Task: estimate the ML-DFT (r2SCAN) result for the Ir-Pt-Bi compound IrPtBi₂ (space group Pm, monoclinic).
Answer: interband ε2 (2 eV) 23

Task: estimate the ML-DFT (r2SCAN) result for Ca2IrY8 (space group P4/mmm).
Answer: elastic constant (C44) 25 GPa

Task: estimate the ML-DFT (r2SCAN) result for the V-Rh-Pt compound V₂Rh₃Pt₃ (space group Pm, monoclinic).
Answer: interband ε2 (0.75 eV) 54

Task: estimate the ML-DFT (r2SCAN) result for the Zn-Sn compound Zn₅Sn (space group P-62m, hexagonal).
Answer: interband ε2 (0.5 eV) 103